Estimates, from a fitted model

For each compound: ML-estimated bulk modulus K [GPa]; ML-estimated rigidity [GPa]; ML-estimated melting point [K]; ML-estimated Debye temperature [K]; ML-estimated highest phonon frequency [meV]
tellurium dibromide is 13.2, 7.5, 495, 125, 27.4
SnGe2 is 64, 36.2, 793, 289, 33.1
K9Mo6BiO24 is 30.4, 14.8, 1091, 267, 118
NiH2SeO5 is 54, 29.8, 843, 403, 286
MnCr2Se4 is 71, 28.1, 1443, 255, 35.1
CaTi0.37Si1.63O5 is 118, 59, 1622, 624, 135
Ba0.1Na0.9Fe2Sb2 is 43.5, 20.4, 1145, 216, 32.0
DySi3AsO10 is 103, 51, 1571, 503, 140
LiP12Os4 is 180, 96, 1696, 512, 67.7
Ba2CCeSe5 is 36.9, 16.9, 1368, 185, 87.0
Mg0.5Fe0.5O is 153, 78, 2070, 622, 66.2
Y0.992Pr0.008As0.99P0.01O4 is 142, 60, 1901, 487, 111
palladium pernitride is 127, 76, 1071, 421, 141
manganese diphosphide is 137, 130, 1405, 709, 61.5
SeFeSb3 is 59, 35.5, 975, 228, 31.0
Cmcm Ca4O5 is 112, 63, 2130, 573, 65.1
HgCrO3 is 100, 42.2, 1273, 297, 96.0
Si4Se15 is 13.7, 7.7, 629, 157, 59.6
CaSn2 is 39.3, 22.9, 1069, 230, 23.2
P63/mmc Sn2.6568Si0.2952Pd0.954Au2.094 is 93, 24.6, 776, 176, 28.0
WC4 is 351, 290, 2817, 836, 132
CoPMo is 239, 121, 1782, 502, 58.1
Sc4SiTe2O14 is 180, 77, 1830, 586, 110
RbAl(SiO3)2 is 55, 39.9, 1582, 496, 143
CeMg5Cu is 45.5, 25.8, 947, 307, 35.8
Ca4SbAsO is 57, 38.1, 1815, 338, 46.4
TiGe0.9As0.1 is 138, 86, 1809, 477, 44.9
Sr2Cu2Se2PbO2 is 61, 32.3, 1372, 223, 57.9
Sb3PI is 29.7, 14.7, 697, 173, 38.1
MnCr4Bi2 is 67, 33.6, 1144, 223, 36.7
NbB1.6745O0.2955 is 279, 181, 2758, 711, 105
Li2BO3 is 54, 34.6, 1215, 614, 164